# Values estimated by a neural network (not simulated directly)

Calculations on AsLa15O24 (R3, No. 146) with ML-HSEsol yield an estimated VBM–CBM gap of 4.2 eV.

Calculations on Zr48Al30N22 glass (at.%) with ML-r²SCAN (remark: a learned potential made the glass; the modulus is about 15% above a fully relaxed glass's) yield a modulus of elasticity of 140 GPa.

With ML-r²SCAN, we obtain for Bi as a dilute alloying solute in Ta (tantalum) (Im-3m, No. 229) a dissolution energy from the elemental solute of 0.7 eV.

With ML-r²SCAN, we obtain for BaHfIn (P-6m2, No. 187) an incompressibility of 40 GPa.

Calculations on Rb2SnS3 (C2/m) with ML-r²SCAN and r²SCAN+rVV10 yield a static dielectric constant of 7.

Calculations on the interface of GaSb with AlP, pseudomorphic on GaAs(001) with ML-HSE06 + SOC (remark: this method failed a lab check) yield a valence band offset (GaSb relative to AlP) of 2.0 eV.

Calculations on a neutral V_{S} center in PS12Zr7 (R-3, No. 148) (S-rich) with ML-r²SCAN yield a ΔEf of 3.5 eV.

With ML-HSE06, we obtain for a neutral V_{O} center in O4Pd3Tl (Fm-3m, No. 225) (O-rich) a ΔEf of 2.6 eV.